Machine-learning estimates, not calculations

ML-r²SCAN+rVV10 predicts that Li (110)/Ti-terminated Ti$_2$GaC (0001) (remark: this method has passed no lab check, and failed one on pairs that react) has a work of separation (WoS) of 2.05 J/m^2.
ML-r²SCAN+rVV10 gives Pmmn Cu3Al(021) on P63/mmc Ti2AlC(0001) a work of interfacial separation of 4.11 J/m^2.
ML-r²SCAN+rVV10 gives fcc Co (100) deposited on ZrSiS (001) a work of interfacial separation of 2.34 J/m^2.
ML-r²SCAN+rVV10 gives Zr (10-11) deposited on Cu$_2$CdSnTe$_4$ (001) (remark: this method failed a lab check: work of separation) a work of interfacial separation of 2.51 J/m^2.
ML-r²SCAN+rVV10 gives Hf$_2$S (0001) deposited on Ta$_5$N$_6$ (0001) a work of interfacial separation of 2.7 J/m^2.
ML-r²SCAN+rVV10 gives LaSn$_3$ (100) deposited on Nb$_2$C (100) a work of interfacial separation of 2.78 J/m^2.
ML-r²SCAN+rVV10 predicts that Sr (0001) deposited on DyH$_2$ (110) has a work of interfacial separation of 0.94 J/m^2.
ML-r²SCAN+rVV10 gives Fm-3m CoSi2(111) on R-3m NaHoS2(0001) (remark: this method failed a lab check: work of separation) a work of interfacial separation of 0.67 J/m^2.
ML-r²SCAN+rVV10 gives tetragonal YSi$_2$ (001) deposited on CoAl (110) a work of interfacial separation of 3.28 J/m^2.
ML-r²SCAN+rVV10 gives bcc W (110) deposited on Na$_4$OI$_2$ (001) (remark: this method failed a lab check: work of separation) a work of interfacial separation of 0.46 J/m^2.
ML-r²SCAN+rVV10 gives WSi$_2$ (001) deposited on PtGe$_2$ (010) a work of interfacial separation of 2.35 J/m^2.
ML-r²SCAN+rVV10 gives SrAg$_5$ (0001) deposited on K$_2$PdCl$_4$ (001) (remark: this method failed a lab check: work of separation) a work of interfacial separation of 1.06 J/m^2.